Machine-learning estimates, not calculations

When the -2 state of Hf(Si) diffusing via V(Si) in 3C-SiC is calculated with estimated r2SCAN, the long-range migration barrier is 3.97 eV.